Surrogate-model predictions for real and hypothetical materials (not calculations)

Q: What does ML-r2SCAN+rVV10 with HSE06 band edges give for Au(001)/SnO(001) (litharge type)?
A: The n-type barrier height is -0.26 eV.

Task: estimate the ML-r²SCAN result for rhombohedral P4Sn3 in R-3m.
Answer: average linear thermal expansion coefficient at 300 K 11.3 ppm/K

Task: estimate the ML-r²SCAN result for hexagonal C3Hf2Hg2Zr2 in P6/mmm.
Answer: shear modulus μ 81 GPa

Task: estimate the ML-r2SCAN+rVV10 result for tetragonal C6I6O3 in P4_2/mnm.
Answer: average electron effective mass 1.79 m_0

Task: estimate the ML-r2SCAN+rVV10 with HSE06 band edges result for monolayer InSe on Zr(0001) (remark: this method failed a lab check).
Answer: n-type barrier height 0.98 eV

Q: What does ML-r2SCAN+rVV10 give for Hg3AsO4Cl in bilayer form (remark: this method failed a lab check)?
A: The work of separation is 0.396 J/m².

Task: estimate the ML-r2SCAN+rVV10 result for tetragonal AgErTe2 in P-42_1m.
Answer: average electron effective mass 0.49 m_0

Task: estimate the ML-r²SCAN result for monoclinic CuGaPt4 in C2/m.
Answer: estimated energy gap 0.00 eV

Q: What does ML-r²SCAN give for BaNbF7 in P21/m?
A: The shear modulus μ is 21.4 GPa.

Q: What does ML-HSE give for rhombohedral Cl6HgRb2Sn in R-3?
A: The estimated energy gap is 1.53 eV.

Q: What does ML-r²SCAN give for monoclinic GeIn2S5 in C2/m?
A: The static k value is 12.3.

Task: estimate the ML-HSE result for S on N's site in KC2N3 in P21/c (remark: further charges may be stable).
Answer: (+/0) donor level above the valence band 2.68 eV

Task: estimate the ML-r²SCAN result for the (301) tetragonal Hf14Nb24Pt16W21 surface in P4_2/mnm.
Answer: surface energy 2.83 J/m²

Q: What does ML-r²SCAN give for La and Pt on each other's sites in SrPt3La2 in P6/mmm (charge: 0)?
A: The formation energy of a close antisite pair is 3.43 eV.

Task: estimate the ML-r²SCAN result for the (10-16) surface of Mg3Be13V7N20 in P63/mmc.
Answer: surface energy 2.33 J/m²

Task: estimate the ML-r²SCAN result for an amorphous SiO2–HfO2 dielectric stack incorporating a layer of Dy–Pr–O with cation fractions of 75% Dy and 25% Pr (remark: a learned potential made the glass; this method failed a lab check; the HfO2 is largely crystalline).
Answer: threshold-voltage change (ΔV_TH) -0.449 V

Q: What does ML-r2SCAN+rVV10 give for melt-quenched amorphous Y0.45Zr0.4Al0.1Li0.05O1.65 (remark: a learned potential made the glass)?
A: The Young modulus is 125 GPa.

Task: estimate the ML-HSEsol result for monoclinic Au2MgS3SeSi in Cm.
Answer: estimated energy gap 1.86 eV

Q: What does ML-r²SCAN give for FeCu4Al5 in Pnn2?
A: The bulk resistivity at room temperature is 14.0 μΩ-cm.

Task: estimate the ML-r²SCAN result for monoclinic CaNp2O8Sr in P2/c.
Answer: m_h* 16.9 m_0

Task: estimate the ML-HSE result for orthorhombic GeNa2O4Zn in Pmn2_1.
Answer: estimated energy gap 4.29 eV

Task: estimate the ML model of a dielectric-dependent hybrid + spin-orbit coupling result for the β-(AlxGa1−x)2O3 (x = 0.375)/β-(InxGa1−x)2O3 (x = 0.125) heterojunction, pseudomorphic on β-Al0.5Ga1.5O3(001) (remark: this method failed a lab check).
Answer: conduction band offset E_c(second layer) − E_c(first layer) -0.86 eV

Q: What does ML-r²SCAN give for a neutral N vacancy in monoclinic GaMg4N4 in C2/m (N-rich)?
A: The E_f is -0.13 eV.

Q: What does ML-r2SCAN+rVV10 with HSE06 band edges give for a VN(100) [Fm-3m]/Ba2BiSbO6(11-20) [R-3] Schottky contact (remark: this method failed a lab check)?
A: The n-type barrier height is 0.65 eV.

Q: What does ML-r2SCAN+U give for a neutral O vacancy in rhombohedral Fr2HgO2 in R-3m (O-rich)?
A: The E_f is 2.32 eV.

Task: estimate the ML-r²SCAN result for tetragonal O3Sb2 in P4/mmm.
Answer: shear modulus μ 18.3 GPa

Task: estimate the ML-r2SCAN with HSE06 band edges result for a Se vacancy in tetragonal GaLiSe4Zn2 in I-42m (at the allowed chemical potentials that minimize its formation energy) (remark: further charges may be stable).
Answer: E_form (E_F at midgap) 2.17 eV

Q: What does ML-HSE give for tetragonal Cl12Rb4SbTl in P4/mmm?
A: The estimated energy gap is 1.88 eV.

Q: What does ML-r2SCAN+rVV10 give for melt-quenched amorphous HfTeOx (Hf:Te = 84:16) (remark: a learned potential made the glass)?
A: The material density is 8.64 g/cm3.

Task: estimate the ML-HSE06 + spin-orbit coupling result for the InxAl1−xP (x = 0.125)/ZnS1−xSex (x = 0.9375) heterojunction, pseudomorphic on In0.0625Al0.9375P(001) (remark: this method failed a lab check).
Answer: conduction band offset E_c(second layer) − E_c(first layer) 0.23 eV

Q: What does ML-r²SCAN give for Ti6GaSb in Pbam?
A: The bulk resistivity at room temperature is 102 μΩ-cm.

Task: estimate the ML-r²SCAN result for TaNbFe2O8 in P1 (remark: without LO-TO splitting).
Answer: ω_max(Γ) 844 cm⁻¹